Values estimated by a neural network for real and hypothetical materials (not calculations)

Compound, Space group, Functional, Result
Ra₄TeO₅, No. 79, ML-r²SCAN shifted to the HSE06 gap, onset of direct absorption at 10 per μm 3.29 eV
Co2Ge5S3O5, P-1, ML-r²SCAN+U, hole density of states mass 3.9 m_e
HfBe₄C₃, No. 166, ML-DFT-r2SCAN, reflectance (450 nm) 29.5 %
P4/nmm CaHI(001)/Cmc2₁ SrBi₂Ta₂O₉(110), -, ML-r²SCAN+rVV10 with HSE06 band edges, conduction offset (film less substrate) 0.93 eV
Al₃In₃Co₃Hg₃Mo₄, No. 38, ML-DFT-r2SCAN, hydrostatic bulk modulus 104 GPa
Sr₂TaInO₆, No. 38, ML-DFT-HSE06, birefringence 0.018
TlLaSe₂, No. 166, ML-r²SCAN+rVV10 shifted to the HSE06 gap, efficiency of an ideal solar cell 0.5 μm thick by direct absorption 4.5 %
KTlNiF6, P-31c, ML-r²SCAN+U, vibrational free energy (50 K) 42.2 meV/atom
Ca₁₀In₁₂MoRh₂, No. 10, ML-DFT-r2SCAN, interband ε2 (1.25 eV) 30.6
Sr₃Se₂O, No. 164, ML-r²SCAN+rVV10 and r²SCAN, electron Frohlich coupling 1.98
Zr₃Cu₂Ru, No. 123, ML-DFT-r2SCAN, spin polarisation of current -7 %
Rb₂BiAsO₄, No. 5, ML-DFT-r2SCAN, electron density of states mass 1.21 m_e